Throughout this document, values are a machine-learned model's estimates of what the named functional would produce, not calculations or measurements. Some random noise has been added.

In the ML-predicted HSE06 description of the defect in germanium made by adding one Au atom in an interstitial position to the vacancy-dopant cluster Sb4V, the interstitial trapping energy (energy before capture minus energy after, neutral charge states throughout) is 2.3 eV.
For one vanadium atom in place of a host Ge atom adjacent to one Bi atom in place of a host Si atom in SiGe, ordered as zinc blende (the real alloy is random), we find the ML-predicted HSE06 pair binding strength (energy by which the neutral pair lies below its separate neutral constituents) to be 1.23 eV.
With ML-predicted HSE06, the pairing energy (isolated neutral defects minus neutral pair, positive if bound) for an interstitial Ni atom as a nearest neighbour of one Sn atom in place of a host Si atom in Si is 0.2 eV.
Going by ML-predicted HSE06, the binding energy (separated minus paired, all defects neutral) for a substitutional Pd atom as a nearest neighbour of a single In atom replacing Ge in Ge (Fd-3m) should be 0.7 eV.
The total complex binding energy (summed formation energies of the neutral constituents minus that of the neutral cluster) that ML-predicted HSE06 assigns to a complex of one vacancy and one Al and one Zn on adjoining lattice sites in silicon is about 3.3 eV.
Note on Zn at an interstitial site and one Ba atom in place of a host Si atom in adjacent positions in the silicon lattice: neutral-pair binding energy (positive when the pair is more stable than its separate neutral parts) with ML-predicted HSE06 is about 2.8 eV.
Result for the nearest-neighbour configuration of a single Pd interstitial and the H-on-Ge substitution in germanium, ML-predicted HSE06 level, pair dissociation energy (energy needed to split the neutral pair into isolated neutral defects): 3.0 eV.
This section concerns the complex formed when one Cr atom in an interstitial position joins a vacancy with four Sb on neighbouring lattice sites in germanium (remark: all defects neutral), whose interstitial-to-cluster binding energy in ML-predicted HSE06 is 1.17 eV.
According to ML-predicted HSE06, the complex binding energy (sum of the two neutral formation energies minus that of the neutral pair) for an interstitial C atom next to an extra Li atom between lattice sites in Ge equals 0.86 eV.
Next is a monovacancy with two Al and one Bi substituted in its first shell in Ge (Fd-3m), where ML-predicted HSE06 puts the total binding energy (neutral cluster relative to all its separate neutral parts, positive if bound) at about 2.59 eV.
When interstitial Nb next to Pt occupying one Ge site in germanium is treated with ML-predicted HSE06, the neutral-state binding energy is about 1.9 eV.
Estimated neutral-pair binding energy for N substituting for Si directly beside C at an interstitial site in Si (ML-predicted HSE06): 2.8 eV.
